Rough figures, taken from calculations and perturbed at random

Hf on Al's site next to Mg on Al's site in α-Al2O3 (R-3c) was studied in approximate HSE06, where its binding energy of the complex for (Hf_Al-Mg_Al)^-2 from Hf_Al^-1 + Mg_Al^-1 (isolated defects minus complex) equals 0.23 eV.